Surrogate-model predictions

Crystal	Symmetry	Case	Functional	Result
4H-SiC	P63mc	Cl on C's site next to Sc on Si's site	estimated HSE06 hybrid DFT	binding energy (Cl_C⁺ + Sc_Si⁻ -> (Cl_C-Sc_Si)⁰, positive means attraction) 1.4 eV
monoclinic HfO2	P21/c	Ba on Hf's site next to interstitial Ni	ML-HSE06 hybrid DFT	binding energy (E_F at midgap, positive means attraction) 0.92 eV
Ge (germanium)	-	complex of beryllium in an interstitial position and fluorine in an interstitial position	ML-predicted HSE06 hybrid DFT	binding energy (E_F at midgap, positive means attraction) 1.07 eV
AlN (aluminum nitride)	-	complex of gallium at the aluminum position and oxygen in an interstitial position	surrogate HSE06 hybrid DFT	binding energy (E_F at the VBM, positive means attraction) 0 eV
rutile germanium dioxide	-	complex of magnesium at the germanium position and phosphorus at the germanium position	ML-estimated HSE06 hybrid DFT	binding energy (Mg_Ge⁰ + P_Ge⁺ -> (Mg_Ge-P_Ge)⁺, positive means attraction) 0.75 eV
monoclinic zirconia	-	complex of scandium at the zirconium position and nitrogen in an interstitial position	ML-estimated HSE06 hybrid DFT	binding energy (Fermi level at the host's own trapped hole's level, positive means attraction) 0.67 eV
diamond cubic Si	Fd-3m	Pt on Si's site next to interstitial Cu	ML-predicted HSE06 hybrid DFT	binding energy (Pt_Si⁻ + Cu_i⁰ -> (Pt_Si-Cu_i)⁻, positive means attraction) 1.05 eV
wurtzite ZnO	P63mc	Cl on O's site next to P on Zn's site	ML-predicted HSE06 hybrid DFT	binding energy (E_F at the VBM, positive means attraction) -1.72 eV